## URuGe2 (P4/nmm)
ML-r2SCAN results
reflectance (633 nm): 55.8 %

## C9H7ClBr2S2 (P-1)
ML-r2SCAN+rVV10 results
predicted least direct gap slope with log volume: 0.67 eV

## PbMg2F6 (P-31m)
ML-r2SCAN results
hole mass (in the ab plane): 1.57 m_e

## BaYb2Eu5Al2Ru2O19 (Pmn21)
ML-r2SCAN results
net magnetic moment: 0.884 μB per atom